A fitted model's guesses for real and hypothetical materials (not simulated directly)

MgSb₂Si (space group I-42d), (110) surface plane / ML-r²SCAN / VBM depth below vacuum 5.12 eV
Ba2Pd(AsS4)2 (space group C2/m), (001) surface / ML-r2SCAN+rVV10 / VBM depth below vacuum 5.58 eV